| compound | symmetry | theory | result |
|---|---|---|---|
| Dy2ZrSe5 | Pnma | ML-r2SCAN and r2SCAN+rVV10 | electronic permittivity 9.6 |
| Ba3Mg3Re4Ge3O26 | P63 | ML-r²SCAN | electronic permittivity 3.54 |
| Ba9La2YN9 | No. 194 | ML-r²SCAN | electronic permittivity 7.55 |
| Cd2Au2Se4S | No. 121 | ML-HSE06 | electronic permittivity 8.2 |
| Sr2TiSe2O8 | P4bm | ML-r²SCAN | electronic permittivity by r2SCAN 3.48 |
| Al12Zn2AuO21 | No. 2 | ML-r²SCAN | electronic permittivity by r2SCAN 3.63 |
| MgPt(BO3)2 | No. 148 | ML-r²SCAN | electronic permittivity 4.30 |
| YAlTe3 | No. 36 | ML-HSE06 | electronic permittivity 6.96 |
| CuSiO3 | No. 8 | ML-HSE06, on the structure from r2SCAN+U | electronic permittivity in HSE06 2.89 |
| CsCa | Pm-3m | ML-r²SCAN | electronic permittivity 6.24 |
| LiErO2 | R-3m | ML-r²SCAN | electronic permittivity 3.56 |
| BaCa2(PO4)2 | No. 148 | ML-HSE06 | electronic permittivity 2.89 |